Surrogate-model predictions

{"formula": "NbPd3(001) on Na(100)", "xc": "estimated r2SCAN+rVV10", "work per unit area to separate the interface into two free surfaces [J m⁻²]": 1.5}
{"formula": "YCu5(10-10) on HfGeO4(001)", "xc": "estimated r2SCAN+rVV10", "remark": "this method failed a lab check: work of separation", "work per unit area to separate the interface into two free surfaces [J m⁻²]": 2.6}
{"formula": "PrOCl(001) on Cu2ZnGeSe4(001)", "xc": "estimated r2SCAN+rVV10", "work per unit area to separate the interface into two free surfaces [J m⁻²]": 0.5}
{"formula": "hexagonal La(0001) on MoB(001)", "xc": "estimated r2SCAN+rVV10", "work per unit area to separate the interface into two free surfaces [J m⁻²]": 3.2}
{"formula": "P6/mmm BaAg5(0001) on Pnma TiB(101)", "xc": "estimated r2SCAN+rVV10", "work per unit area to separate the interface into two free surfaces [J m⁻²]": 2.6}
{"formula": "Fm-3m ThN(100) on P-6m2 WN(10-10)", "xc": "estimated r2SCAN+rVV10", "work per unit area to separate the interface into two free surfaces [J m⁻²]": 2.9}
{"formula": "TeO2(110) on Er2O2Se(0001)", "xc": "estimated r2SCAN+rVV10", "work per unit area to separate the interface into two free surfaces [J m⁻²]": 0.8}
{"formula": "Pm-3n Mo3Ge(111) on P-6m2 NbN(10-10)", "xc": "estimated r2SCAN+rVV10", "work per unit area to separate the interface into two free surfaces [J m⁻²]": 3.1}
{"formula": "CaS(100) on NdS2(100)", "xc": "estimated r2SCAN+rVV10", "work per unit area to separate the interface into two free surfaces [J m⁻²]": 1.1}
{"formula": "ScPd3(100) on CaMg2Sb2(0001)", "xc": "estimated r2SCAN+rVV10", "remark": "this method failed a lab check: work of separation", "work per unit area to separate the interface into two free surfaces [J m⁻²]": 1.9}
{"formula": "Im-3m Ta(110) on I-42d MgSiAs2(110)", "xc": "estimated r2SCAN+rVV10", "remark": "this method failed a lab check: work of separation", "work per unit area to separate the interface into two free surfaces [J m⁻²]": 2.7}
{"formula": "Ti3AlN(110) on TmIn3(111)", "xc": "estimated r2SCAN+rVV10", "work per unit area to separate the interface into two free surfaces [J m⁻²]": 3}
{"formula": "TiN(100) on RbNdS2(0001)", "xc": "estimated r2SCAN+rVV10", "remark": "this method failed a lab check: work of separation", "work per unit area to separate the interface into two free surfaces [J m⁻²]": 0.2}
{"formula": "NiGe(001) on Th(100)", "xc": "estimated r2SCAN+rVV10", "work per unit area to separate the interface into two free surfaces [J m⁻²]": 3.3}
{"formula": "NbP(101) on HfRu(110)", "xc": "estimated r2SCAN+rVV10", "work per unit area to separate the interface into two free surfaces [J m⁻²]": 3.8}
{"formula": "Co2AlSi2(0001) on MgGeAs2(110)", "xc": "estimated r2SCAN+rVV10", "remark": "this method failed a lab check: work of separation", "work per unit area to separate the interface into two free surfaces [J m⁻²]": 1.4}
{"formula": "LaTe(100) on MnF2(100)", "xc": "estimated r2SCAN+rVV10", "remark": "this method failed a lab check: work of separation", "work per unit area to separate the interface into two free surfaces [J m⁻²]": 1.1}
{"formula": "Ni3Se2(01-12) on V8N(110)", "xc": "estimated r2SCAN+rVV10", "work per unit area to separate the interface into two free surfaces [J m⁻²]": 4}
{"formula": "RuAl(110) on Co2AlSi2(0001)", "xc": "estimated r2SCAN+rVV10", "work per unit area to separate the interface into two free surfaces [J m⁻²]": 3.9}
{"formula": "YGa2(10-11) on Pm(0001)", "xc": "estimated r2SCAN+rVV10", "work per unit area to separate the interface into two free surfaces [J m⁻²]": 2.3}
{"formula": "Fe(100) on RhSi(110)", "xc": "estimated r2SCAN+rVV10", "work per unit area to separate the interface into two free surfaces [J m⁻²]": 3.8}
{"formula": "Sb2Se3(100) on SrSnO3(010)", "xc": "estimated r2SCAN+rVV10", "work per unit area to separate the interface into two free surfaces [J m⁻²]": 0.6}
{"formula": "TaTe4(100) on TiAl(101)", "xc": "estimated r2SCAN+rVV10", "work per unit area to separate the interface into two free surfaces [J m⁻²]": 1.3}
{"formula": "Li2O(111) on BiInO3(010)", "xc": "estimated r2SCAN+rVV10", "work per unit area to separate the interface into two free surfaces [J m⁻²]": 0.7}